{"formula": "palladium cobalt germanide Pd₃CoGe₈", "sg": "R3̄", "xc": "ML-r2SCAN+rVV10", "heat of formation [eV atom⁻¹]": -0.11}
{"formula": "amorphous bismuth silicon zirconium oxide (Bi₀.₆₇Si₀.₂₃Zr₀.₁O₁.₆₆₅)", "xc": "ML-r2SCAN with HSE06's shift", "remark": "a learned potential made the glass; this method failed a lab check", "estimated band gap energy by the Tauc method [eV]": 3.59}
{"formula": "Na₃TlTe₂O₆", "sg": "P1̄", "xc": "ML-r2SCAN meta-GGA", "bulk elastic modulus [GPa]": 30.8}
{"formula": "Fd-3m LaRh2(111) on P-3m1 CaZn2P2(0001)", "xc": "ML-r2SCAN+rVV10 with HSE06 band edges", "remark": "this method failed a lab check", "Schottky barrier height for electrons [eV]": 0.83}
{"formula": "Fm3̄m Al(111) on a P2₁2₁2₁ GeF₂(011) substrate", "xc": "ML-r2SCAN+rVV10 with HSE06 band edges", "remark": "this method failed a lab check", "Schottky barrier height for electrons [eV]": 2.19}
{"formula": "HfFe3As4", "sg": "P-3m1", "case": "(0001) surface", "xc": "ML-r2SCAN meta-GGA", "r²SCAN ΔE_ads(N) [eV]": 0.51}
{"formula": "intermetallic Ta₄V₂₅", "sg": "I4̄3m", "case": "(211) slab", "xc": "ML-r2SCAN meta-GGA", "workfunction [eV]": 3.98}
{"formula": "H15C18O6F", "sg": "P-1", "xc": "ML-r2SCAN+rVV10", "hole eff. mass [m₀]": 9.6}
{"formula": "HfIrNiSn", "sg": "F-43m", "xc": "ML-r2SCAN meta-GGA", "bulk elastic modulus [GPa]": 192}
{"formula": "CuSbZrSe₄", "sg": "Imma", "xc": "ML-r2SCAN meta-GGA", "heat of formation [eV atom⁻¹]": -0.80}
{"formula": "intermetallic ThRe₂Al₁₀", "sg": "Cmcm", "case": "(150) slab", "xc": "ML-RPBE", "O adsorption energy (RPBE) [eV]": -1.90}
{"formula": "Ca2NI", "sg": "I-42d", "xc": "ML-r2SCAN meta-GGA", "lattice contribution to the thermal conductivity at 300 K (directional average, single isotope per element, r2SCAN + BTE) [W m⁻¹ K⁻¹]": 2.17}